# Learned estimates of DFT results for known or invented materials (not simulated directly)

Calculations on Nb on Hf's site in HfGeS3 (Pnma) with ML-r2SCAN+rVV10 with HSE06 band edges (remark: further charges may be stable) yield a (0/+) charge transition level above the VBM of 0.81 eV.

Calculations on Nb10B2C3S8 (P4/mmm) with ML-r2SCAN meta-GGA yield a plasma frequency of 3.47 eV.

With ML-r2SCAN meta-GGA, we obtain for CoSn2 deposited on GaAs(001) a specific interface energy γi of 0.70 J m-2.

With an ML model of a dielectric-dependent hybrid+SOC, we obtain for the BaHfxGe1−xO3 (x = 0.5)/KNbO3 interface, (001) orientation, at the in-plane lattice constant of NdScO3 (remark: this method failed a lab check) a conduction band offset ΔEc (positive if lower in BaHf0.5Ge0.5O3) of -3.22 eV.

Calculations on Ni12In3Ag (P4/mmm) with ML-r2SCAN meta-GGA yield a heat of formation of 0.01 eV per atom.

Calculations on Sr2Pt2Si (Immm) with ML-r2SCAN+rVV10 yield a heat of formation of -0.91 eV per atom.

With ML-r2SCAN meta-GGA, we obtain for K4RbNaMg4F14 (Cmcm) a me* of 0.56 m₀.

Calculations on amorphous Ta66Si23Y11 oxynitride with 9% N with an ML model of a learned potential yield a volumetric mass density of 5.90 g cm⁻³.

With ML-r2SCAN meta-GGA, we obtain for ZrH on ZnO(000-1) a specific interface energy γi of -5.18 J m-2.

With ML-HSE06+SOC, we obtain for the In0.5Al0.5As0.4375Sb0.5625/InxGa1−xAs (x = 0.9375) interface, (001) orientation, at the in-plane lattice constant of InP (remark: this method failed a lab check) a valence band offset ΔEv (positive if lower in In0.9375Ga0.0625As) of 0.30 eV.

With ML-r2SCAN+U+rVV10, we obtain for AsF5 (Pbcm) a heat of formation of -2.26 eV per atom.

With ML-r2SCAN meta-GGA, we obtain for Fe5Co3B10Pt2 (P2_1/m) (remark: without LO-TO splitting) a highest-frequency Γ mode without LO–TO splitting of 850 cm^-1.

Calculations on the (20-3) surface of K2Fe(CO3)2 (C2/m) with ML-r2SCAN+U yield a valence band maximum below the vacuum level of 3.76 eV.

Calculations on the In0.375Al0.5Ga0.125N/Mg0.1875Cd0.1875Zn0.625O interface, (10−10) orientation, at the in-plane lattice constant of GaN with ML-HSE06+SOC (remark: this method failed a lab check) yield a valence band offset ΔEv (positive if lower in Mg0.1875Cd0.1875Zn0.625O) of 0.12 eV.

Calculations on FeCr2Be4B4 (I4/mmm) with ML-r2SCAN meta-GGA yield a predicted band gap of 0.00 eV.

Calculations on Y5InAl2 (I4/mcm) with ML-r2SCAN meta-GGA yield a modulus of elasticity in shear of 32.5 GPa.